Surrogate-model predictions for real and hypothetical materials (not calculations).

* melt-quenched amorphous Ge-Te-As (34 at.% Te and 32 at.% As, balance Ge): ML-r²SCAN with HSE06's shift (remark: a learned potential made the glass; this method failed a lab check) predicted Tauc band gap 0.49 eV
* melt-quenched amorphous phosphorus hafnium lanthanum oxide (P$_{0.8}$Hf$_{0.15}$La$_{0.05}$O$_{2.375}$): ML-r²SCAN with HSE06's shift (remark: a learned potential made the glass; this method failed a lab check) predicted Tauc band gap 6.77 eV
* amorphous Ti84Cu16 oxide: ML-r²SCAN with HSE06's shift (remark: a learned potential made the glass; this method failed a lab check) predicted Tauc band gap 3.83 eV
* amorphous Mo71Ta29 oxide: ML-r²SCAN with HSE06's shift (remark: a learned potential made the glass; this method failed a lab check) predicted Tauc band gap 3.98 eV
* melt-quenched amorphous tin niobium strontium oxide (Nb/(Sn+Nb+Sr) = 0.27, Sr/(Sn+Nb+Sr) = 0.08): ML-r²SCAN with HSE06's shift (remark: a learned potential made the glass; this method failed a lab check) predicted Tauc band gap 3.51 eV
* melt-quenched amorphous YSiON (40.1 at.% Y, 4 at.% Si, 31.9 at.% O and 24.1 at.% N): ML-r²SCAN with HSE06's shift (remark: a learned potential made the glass; this method failed a lab check) predicted Tauc band gap 3.21 eV
* melt-quenched amorphous HfLuON (27.1 at.% Hf, 11.6 at.% Lu, 40.4 at.% O and 20.8 at.% N): ML-r²SCAN with HSE06's shift (remark: a learned potential made the glass; this method failed a lab check) predicted Tauc band gap 3.57 eV
* amorphous Si42Pd23Ti18Sr17 oxide: ML-r²SCAN with HSE06's shift (remark: a learned potential made the glass; this method failed a lab check) predicted Tauc band gap 4.01 eV